Na₅Ge₂Se₅ [P1̄], temperature: 300 | ML-r²SCAN+rVV10 | Tr(κ_L)/3 of the isotopically pure material at 300 K (BTE, r2SCAN functional): 0.7 W/(m·K)
SnSi₁₅S₃₂ [I4̄], temperature: 300 | ML-r²SCAN+rVV10 | Tr(κ_L)/3 of the isotopically pure material at 300 K (BTE, r2SCAN functional): 2.3 W/(m·K)
ZnSiSe₃ [I4̄2d] | ML-r²SCAN+rVV10 | hole mass: 0.9 m0
Sn2O3 [R-3], interstitial Fe | an ML model of the study of a defect (r²SCAN+rVV10, against HSE06's band edges) (remark: further charges may be stable) | energy of formation of the defect with the Fermi energy at the gap centre, in the growth limit that favours it: 2.6 eV
K₂NaAlAs₂ [Ibam] | ML-r²SCAN | Tr(κ_L)/3 of the isotopically pure material at 300 K (BTE, r2SCAN functional): 2.3 W/(m·K)
amorphous calcium titanium oxide (Ca₀.₆₈Ti₀.₃₂O₁.₃₂) | ML-r²SCAN with HSE06's shift (remark: a learned potential made the glass; this method failed a lab check) | predicted Tauc gap: 4.8 eV
InZr₄Fe₂ [I4/mmm], (001)-oriented surface | ML-r²SCAN | E_vac − E_F: 3.9 eV
SrMg₃Cl₈ [R3̄m], (011̄5)-oriented surface | ML-r²SCAN | ionisation energy: 7.6 eV
amorphous titanium zirconium scandium silicon oxide (Ti₀.₄₂Zr₀.₂₇Sc₀.₂₅Si₀.₀₆O₁.₈₇₅) | ML-r²SCAN+rVV10 (remark: a learned potential made the glass) | formation energy per atom (E_form): -3.5 eV/atom
Mg2As2O7 [C2/m], (11-2) surface, from the bulk band edges | ML-HSE06 | ionisation energy: 9.2 eV
ZnTl2NF5 [Pc] | ML-HSE06 | predicted band gap E_g: 2.8 eV
TaB₂ contact on Ga₂AsSb(001) | ML-r²SCAN | interfacial energy: 1.3 J/m^2
Y₈PtZn₂ [C2/m] | ML-r²SCAN | plasma energy: 1.8 eV
Ac₂ZnO₄ [P4₂/ncm] | ML-r²SCAN+rVV10 | modulus of rigidity: 57 GPa
Li2Cd2SiSe3S2 [P63] | ML-r²SCAN | bulk modulus B: 38 GPa
Lu2Sc3BiRh2S12 [P-1] | ML-GW (G0W0 from r²SCAN) | predicted band gap E_g: 1.9 eV
indium [I4/mmm], Mg in dilute solid solution | ML-r²SCAN | E_sol relative to the pure solute element: 0.0 eV
Mg₂LuNbO₆ [P2₁/c] | ML-r²SCAN (remark: without LO-TO splitting) | highest phonon wavenumber at q = 0 (without LO–TO splitting): 785 cm⁻¹
Zn(0001) on Na2O(110) (antifluorite structure) | ML-r²SCAN+rVV10 with HSE06 band edges | barrier height Φ_Bn: 0.6 eV
Sr₀.₅Ca₀.₅TiO₃–SrZr₀.₇₅Ti₀.₂₅O₃ heterointerface on a (001) PbZr₀.₇₅Ti₀.₂₅O₃ substrate | an ML model of a dielectric-dependent hybrid with spin–orbit coupling (remark: this method failed a lab check) | valence-band offset (Sr₀.₅Ca₀.₅TiO₃ minus SrZr₀.₇₅Ti₀.₂₅O₃): 0.6 eV
a-HfO₂ covered by crystalline Nb₃Ti, with 2 interfacial O atoms per nm² | ML-r²SCAN (remark: a learned potential made the glass; this method failed a lab check) | metal gate effective work function: 3.7 eV
Cu2SbTe3 [Immm], (001) surface | ML-RPBE | surface formation energy: 0.1 J/m^2
amorphous lanthanum tungsten oxide (La₀.₅₄W₀.₄₆O₂.₁₉) | ML-r²SCAN+rVV10 (remark: a learned potential made the glass) | formation energy per atom (E_form): -3.0 eV/atom
Cu₂HgSnTe₃Se [P1̄] | ML-r²SCAN | ion-clamped dielectric constant (r²SCAN): 17